Machine-learning estimates, not calculations

| Compound | System | Method | Result |
|---|---|---|---|
| baddeleyite-type HfO2 | pair made of a nitrogen-on-oxygen substitution and a boron-on-hafnium substitution | estimated HSE06 | E_bind for B_Hf^1- + N_O^4+ -> (B_Hf-N_O)^3+ (positive = bound) 3.96 eV |
| monoclinic ZrO2 | pair made of a lutetium-on-zirconium substitution and a chlorine-on-oxygen substitution | ML-estimated HSE06 | E_bind for Fermi level at the host's own trapped hole's level (positive = bound) 0.79 eV |